Rough figures, taken from calculations and perturbed at random.

Based on approximate r2SCAN with HSE06 band edges, the hole barrier for AlN(000-1) contacted by Rh2Si (remark: this method failed its lab check) is estimated at 3.0 eV.
Using approximate r2SCAN with HSE06 band edges, we find that the hole barrier for AlAs(001) contacted by Pt2Ge (remark: this method failed a lab check: a barrier's change between two contacts on one III–V crystal; this method failed a lab check: a barrier's change between two nitrides or other such compounds on Si or Ge) is 1.2 eV.
For ZnO(0001) contacted by AgZn (remark: this method failed its lab check), the hole barrier at the approximate r2SCAN with HSE06 band edges level of theory is about 2.68 eV.
For AlGaN2(000-1) contacted by YGa (remark: this method failed its lab check), the hole barrier expected from approximate r2SCAN with HSE06 band edges is about 3.11 eV.
